# ML estimates

Within ML-r2SCAN with hybrid band edges, amorphous Sc0.8Ta0.2O1.7 on Ge (remark: a learned potential made the glass; this method failed a lab check) is found to have a conduction band lineup (Sc0.8Ta0.2O1.7 measured from Ge) of 2.5 eV. Cu6GaSi in P-6m2 was studied in ML-DFT-PBEsol, where its resistivity ρ at 300 K equals 6 micro-ohm cm. Within ML-r2SCAN+rVV10, HfPt2Be8(11-20) surface in R3m is found to have a γ_surf of 2.7 J m-2. Within ML-DFT-HSE06, Sr4RhIr2O10 in Cmc21 is found to have an estimated E_gap of 0.7 eV. Within ML-DFT-r2SCAN, Zr3TaC4 in Pm-3m is found to have an ω_p of 5.1 eV. MgCd4S4O(001) surface in P21 was studied in ML-r2SCAN+rVV10, where its γ_surf equals 0.6 J m-2. Er5Si2Te2(001) surface in Cmce was studied in ML-DFT-r2SCAN, where its work function Φ equals 3.2 eV. Cu11Au7Ge2 in C2/m was studied in ML-DFT-r2SCAN, where its estimated E_gap equals 0.0 eV.